Estimates from a network trained on simulations for materials that may not exist (not simulated directly)

With ML-r2SCAN meta-GGA, we obtain for amorphous SiO2-Y2O3-Al2O3-Sc2O3 (12.6 mol% Y2O3, 10.1 mol% Al2O3 and 3.1 mol% Sc2O3, balance SiO2) (remark: a learned potential made the glass) a formation energy per atom (ΔEf) of -3.15 eV atom⁻¹.